To the reader: each result here is what a machine-learned model estimates the named functional would give, not a calculation or measurement. Some random noise has been added.

Within the surrogate HSE06 approximation, the pair binding energy for Mg at a site normally held by Ce and C occupying one O site in adjacent positions in the fluorite CeO2 lattice (remark: all defects neutral) takes the value 3.68 eV.
Here the pair stabilization energy (energy saved by combining two neutral defects into a neutral complex) for litharge-type SnO containing an extra Na atom between lattice sites and Si on the O sublattice as nearest neighbours is given by surrogate HSE06 as about 0.68 eV.
We report the surrogate r2SCAN film-substrate work of separation (including relaxation, with the impurity remaining on the surface where it is more stable) for Cu(001) in contact with V2C(111) (ζ-Fe2N structure) across an interface containing Zr at a dose of 2.2e14 cm^-2 (remark: not checked against measurements) as 3.07 J/m2.
For the complex binding energy (sum of the two neutral formation energies minus that of the neutral pair) for Zn at a site normally held by Ge in the first coordination shell of the C interstitial in SiGe, the surrogate HSE06 value is about 1.6 eV.
Checked the surrogate HSE06 neutral binding energy (referenced to the two isolated neutral defects, positive if pairing is favoured) for a single Mn interstitial in the first coordination shell of substitutional Zr in germanium and got 1.79 eV.
For a pair of adjacent defects in germanium comprising C substituting for Ge and a single O interstitial, the neutral-pair binding energy expected from surrogate HSE06 is 0.64 eV.
In surrogate HSE06, the pairwise binding energy associated with one Al atom in place of a host La atom next to an interstitial Zr atom in hexagonal La2O3 (remark: all defects neutral) is about 2.0 eV.
With exchange and correlation described by surrogate r2SCAN+rVV10, the interfacial work of separation for the V(110)/Mn5Si3-type Ti5Si3(10-10) boundary decorated with 7.9 Cr atoms per square nanometre (remark: this method has passed no lab check, and failed one on pairs that react) is 4.1 J/m2.
System: a film of Mg(0001) on V-ended V3Si(001) (A15 structure) with Mn at 0.17 monolayer coverage at the interface (remark: not checked against measurements); functional: surrogate r2SCAN; relaxed work of separation (impurity left on the energetically preferred surface): about 2.1 J/m².
What does surrogate HSE06 give for the interstitial trapping energy of a cluster of three Al substituted next to a vacancy in silicon after capturing interstitial vanadium (remark: all defects neutral)? 2.1 eV.
The surrogate HSE06 result for the neutral-state binding energy of one Ta atom in place of a host Si atom in the first coordination shell of a single Al atom replacing Si in SiC (P63mc) is 3.1 eV.
The dopant segregation energy (positive if the dopant prefers the semiconductor interior to every interface site) obtained with surrogate r2SCAN for B occupying one Si site at the interface of Si(001) with an overlayer of LaZn (relaxed from COD 9008827) (remark: an idealized interface) is about -0.9 eV.
The separation energy per unit area (after relaxation, impurity kept on the side that minimizes the energy) that surrogate r2SCAN+rVV10 assigns to a layer of Mg(0001) on a substrate of W-ended W2B(001) (CuAl2 structure) with S at a dose of 4.9e14 cm^-2 sandwiched between them (remark: this method has passed no lab check, and failed one on pairs that react) is about 1.5 J/m2.
Entry for IrO2(100) (rutile structure) covered first with Cl impurities at 1.1e15 cm⁻² and then with Au(001) (remark: not checked against measurements): surrogate r2SCAN impurity-modified work of separation = about 1.0 J/m2.
The solute segregation energy (energy with the dopant at its preferred interface site less that with it in the semiconductor) for Ti at an interstitial site in the interfacial region of Pt/Si(110) (remark: an idealized interface), according to surrogate r2SCAN, is about -2.79 eV.
The entry for a single Nb interstitial added to a dopant-vacancy complex of composition BV in Ge (Fd-3m) records the surrogate HSE06 trap binding energy (last interstitial only, all species neutral, positive if trapped) as 4.24 eV.
For reference, the surrogate r2SCAN segregation energy (best interface site versus semiconductor bulk, negative values favour pile-up) for the Pt3Sn/Si(001) interface with one Se atom in place of a host Si atom (remark: an idealized interface) is about -2.2 eV.
This section concerns substitutional As on the Ti site and interstitial Zr side by side in TiO2 (P42/mnm), whose neutral-pair binding energy (positive when the pair is more stable than its separate neutral parts) in surrogate HSE06 is about 0.67 eV.
